Rh5NiCr6 (Immm, orthorhombic) was studied in ML-PBEsol, where its formation energy per atom equals 0.0 eV/atom. ScAl3/AlAs(001) was studied in ML-r2SCAN with HSE06 band edges (remark: this method failed a lab check), where its n-type Schottky barrier height equals 0.6 eV. Within ML-r2SCAN+rVV10, InZnSiP3 (P31, trigonal) is found to have an estimated E_gap of 1.5 eV. Within ML-r2SCAN, As3PO6 (P4bm, tetragonal) is found to have a mean linear CTE at 300 K of 16 ppm/°C. Within ML-r2SCAN, a-SiO2/BO_x/a-HfO2 (remark: a learned potential made the glass; this method failed a lab check; the HfO2 is largely crystalline) is found to have a ΔVT of -0.14 V. Within ML-HSE06, BeTlCl3 (C2/m, monoclinic) is found to have an estimated E_gap of 5.3 eV. Sn2TiMg3H6O12 (P3m1, trigonal) was studied in ML-r2SCAN+rVV10, where its G-modulus equals 37 GPa. Within ML-r2SCAN with HSE06 band edges, fluorine replacing oxygen (FO) in Bi3GaO6 (R-3, rhombohedral) (remark: further charges may be stable) is found to have a (0/−) defect level above the top of the valence band of 2.9 eV. Pr3Si2S8Br (C2/c) was studied in ML-r2SCAN, where its static dielectric constant κ equals 14. Pb3La5S(11-22) (P63/mcm, hexagonal) was studied in ML-r2SCAN+rVV10, where its workfunction equals 3.2 eV. Within ML-r2SCAN, the dilute limit of Sn doping in rhodium metal (Fm-3m, cubic) is found to have a solution energy relative to the elemental solute of -0.7 eV. Within ML-r2SCAN, a neutral Se vacancy in CuZn2AlSe4 (I-4) (Se-rich) is found to have a ΔEf of 3.6 eV.